Approximate values: calculated results with some random noise added.

Within the approximate hybrid DFT (HSE06) approximation, the pair binding energy (Pt_Si⁺ + Naᵢ⁺ ⇌ (Pt_Si–Naᵢ)²⁺, energy cost of separating the pair) for Pt on Si's site next to interstitial Na in diamond cubic Si (Fd-3m) takes the value about -0.4 eV.
If approximate HSE06 + spin-orbit coupling is used for the InAs/In₀.₈₁₂₅Al₀.₁₈₇₅As₀.₇₅P₀.₂₅ heterojunction, strained to InAs (001), the resulting conduction-band offset (second layer minus the first layer) is 0.2 eV.
The predicted migration barrier in the (0 0 1) plane for Li hopping between interstitial positions in hexagonal BN (P6₃/mmc, +1 charge state), using approximate hybrid DFT (HSE06), is about 0.76 eV.
Next is B substituting for Ge or Si at the Ge/Si(001) heterointerface (sheet concentration of 1.69×10¹⁴ atoms/cm²), where approximate hybrid DFT (HSE06) puts the E(impurity at interface) − E(impurity in bulk Ge) at 0.1 eV.
What does approximate r²SCAN+rVV10 with HSE06 band edges give for the valence-band offset (bottom layer minus the top layer) of a PbFI/GeH heterobilayer (remark: this method failed a lab check: barrier for holes)? about 1.78 eV.
Within the approximate hybrid DFT (HSE06) approximation, the pair binding energy (neutral pair from neutral constituents, energy cost of separating the pair) for the (Si_Ge + B_Ge) complex in diamond-cubic Ge takes the value 0.0 eV.
The approximate hybrid DFT (HSE06) functional places the interfacial segregation energy relative to bulk Si₀.₇₅Ge₀.₂₅ for Sn in place of Ge or Si at the interface of Si0.75Ge0.25 on Si(001) (1.69×10¹⁴ per cm²) (remark: the alloy is an ordered stand-in) at -0.08 eV.
The entry for a PbBi₂Te₄/PtSTe heterobilayer (remark: unreliable, as it has next to no gap) records the approximate r²SCAN+rVV10 with HSE06 band edges conduction-band offset (top layer minus the bottom layer) as about -0.71 eV.
For the Ec − ε(0/-) for the (Mg_Si + Al_Si) complex in 4H-SiC, the approximate hybrid DFT (HSE06) value is 2.4 eV.
What does approximate r²SCAN+rVV10 with HSE06 band edges give for the valence-band offset (film minus the substrate) of SrCN₂(01-12) grown on SnSe₂(0001)? about 0.6 eV.
What does approximate HSE06 + spin-orbit coupling give for the conduction-band offset (second layer minus the first layer) of the GaSb/Al₀.₆₂₅Ga₀.₃₇₅As₀.₁₈₇₅Sb₀.₈₁₂₅ heterojunction, strained to InAs (001)? about 0.4 eV.
The predicted Ec − ε(2-/3-) for the (V_W + Ta_W) complex in 2H-WSe₂ (remark: Ta_W–v_W(-3) may not be converged), using approximate hybrid DFT (HSE06), is 0.6 eV.
Note that the approximate r²SCAN+rVV10 with HSE06 band edges conduction-band offset (film minus the substrate) for ScPdSb(100) grown on AuBr(001) is about -0.20 eV.
We consider substitutional Sn on Si site 1 (3 Ti, 2 Ge and 1 Si neighbors) in plane 1 of the amorphous Ti₀.₆₂(Si,Ge)0.38/Si₀.₅Ge₀.₅ interface (sample 3), for which the approximate HSE06 + spin-orbit coupling energy of segregation from the bulk is about -0.29 eV.
For the conduction-band offset (second layer minus the first layer) for the InP₀.₅₆₂₅As₀.₄₃₇₅/Ga₀.₃₇₅In₀.₆₂₅As heterojunction, strained to AlP₀.₃₁₂₅Sb₀.₆₈₇₅ (001), the approximate HSE06 + spin-orbit coupling value is 0.23 eV.
Next is Se for Si in plane 2 (site 2, with 2 Ti and 3 Si as neighbours) at a contact of amorphous Ti0.50Si0.50 on Si, sample 14, where approximate r²SCAN (Ansatz, on VASP's structure) puts the energy of segregation from the bulk at about -2.01 eV.
For the work of separation for P63/mmc BaNiO3(11-20) on Pn-3m SiC2N4(100), the approximate r²SCAN+rVV10 value is 0.37 J/m².
